Calculated results with some random noise added

compound, case, theory, remark, binding energy of the complex (energy released on pairing) for C_O^{4+} + C_O^{4+} ⇌ (C_O–C_O)^{8+} [eV]
ferroelectric orthorhombic HfO2, carbon–carbon defect pair (C_O–C_O), approximate HSE06, the host may rearrange around C_O–C_O(+8); C_O–C_O(+8) may not be converged; the host may rearrange around C_O(+4); a level of C_O–C_O may be missing, -0.84